These calculated values have been blurred a little, so none is exact

compound & symmetry & system & method & remark & result \\
\hline
gallium phosphide & - & silicon-on-gallium substitution adjacent to a nitrogen-on-phosphorus substitution & approximate hybrid DFT (HSE06) & - & binding energy (positive if they attract) (N_P(0) + Si_Ga(+1) + e⁻ → N_P–Si_Ga(0)) 0 eV \\
diamond cubic Si & Fd-3m & Al on Si's site next to Au on Si's site & approximate hybrid DFT (HSE06) & - & transition level above valence band (+1/0) -0.02 eV \\
monoclinic ZrO2 & P21/c & Sr on Zr's site next to a vacancy of O & approximate hybrid DFT (HSE06) & - & binding energy (positive if they attract) (Sr_Zr(-2) + v_O(0) → Sr_Zr–v_O(-2)) 0.13 eV \\
monoclinic HZO & Pc & tantalum-on-hafnium substitution adjacent to a silicon-on-hafnium substitution, an ordered alloy & approximate hybrid DFT (HSE06) & - & binding energy (positive if they attract) (Si_Hf(-1) + Ta_Hf(0) → Si_Hf–Ta_Hf(-1)) 0.4 eV \\
YOF & R-3m & S migration by the interstitial mechanism, rhombohedral, charge -2 & approximate DFT (r2SCAN) & In r2SCAN a form with the displaced host atom further from the guest, or the host further rearranged, lies up to 0.2 eV below the lowest compact form & migration barrier (within the (0 0 1) plane) 1.06 eV \\
bulk 2H-tungsten disulfide & - & diffusion of interstitial silicon, neutral & approximate hybrid DFT (HSE06) & - & migration barrier (within the (0 0 1) plane) 0.52 eV \\
gallium arsenide & - & tin-on-gallium substitution adjacent to a sulfur-on-arsenic substitution & approximate hybrid DFT (HSE06) & - & binding energy (positive if they attract) (S_As(+1) + Sn_Ga(+1) + 2 e⁻ → S_As–Sn_Ga(0)) 0.2 eV \\
beta-Ga2O3 & C2/m & C on O's site next to interstitial Ga & approximate hybrid DFT (HSE06) & C_O–Ga_i(+6) may not be converged & transition level above valence band (+6/+3) 1.47 eV \\
α-quartz silica & - & hydrogen interstitial defect adjacent to a magnesium-on-silicon substitution & approximate hybrid DFT (HSE06) & - & transition level above valence band (0/-1) 1.46 eV \\
zinc blende boron nitride & - & diffusion of boron-site lanthanum via boron vacancies, -3 charge state & approximate DFT (r2SCAN) & - & migration barrier (in all three dimensions) 4.3 eV \\
magnesium oxide & - & hydrogen interstitial defect adjacent to a titanium-on-magnesium substitution & approximate hybrid DFT (HSE06) & - & transition level above valence band (+2/+1) 3.92 eV \\
4H-silicon carbide & - & fluorine-on-carbon substitution adjacent to an arsenic-on-silicon substitution & approximate hybrid DFT (HSE06) & - & binding energy (positive if they attract) (As_Si(+1) + F_C(+1) → As_Si–F_C(+2)) 0.78 eV \\
hexagonal La2O3 & P-3m1 & Hf on La's site next to a vacancy of La & approximate hybrid DFT (HSE06) & the host may rearrange around v_La(0) & binding energy (positive if they attract) (Hf_La(+1) + v_La(0) → Hf_La–v_La(+1)) 0.55 eV \\
monoclinic HfO2 & P21/c & F on O's site next to N on O's site & approximate hybrid DFT (HSE06) & - & binding energy (positive if they attract) (F_O(+1) + N_O(-1) → F_O–N_O(0)) 0.59 eV \\
cubic yttrium oxide & - & germanium-on-yttrium substitution adjacent to a germanium-on-yttrium substitution & approximate hybrid DFT (HSE06) & - & transition level above valence band (+2/0) 3.09 eV \\
rutile titanium dioxide & - & hydrogen interstitial defect adjacent to a magnesium-on-titanium substitution & approximate hybrid DFT (HSE06) & sensitive to the host's soft mode; the host may rearrange around Mg_Ti–H_i(+2) & binding energy (positive if they attract) (Mg_Ti(0) + H_i(+1) + h⁺ → Mg_Ti–H_i(+2)) 0.56 eV \\